Surrogate-model predictions

baddeleyite-type hafnium oxide, Be(Hf)–Mn(Hf) center
functional: estimated HSE
association energy ((Be(Hf)–Mn(Hf))^+ formed from Be(Hf)^0 + Mn(Hf)^+, positive = bound): 1 eV

wurtzite gallium nitride, Y(Ga)–C(i) center
functional: surrogate HSE
association energy ((Y(Ga)–C(i))^- formed from Y(Ga)^0 + C(i)^-, positive = bound): 0.53 eV